These calculated values have been blurred a little, so none is exact

approximate hybrid DFT (HSE06) predicts that C on Si's site next to P on Si's site in β-Si3N4 [P63/m] has a (1+/0) donor level above the valence band of 2.9 eV.
approximate hybrid DFT (HSE06) gives F on O's site next to interstitial O in HfO2 [Pca21] (remark: the host may rearrange around F_O–O_i(+1); F_O–O_i(-1) has rearranged away from the named sites) a (1+/1-) transition level above the valence band of 2.11 eV.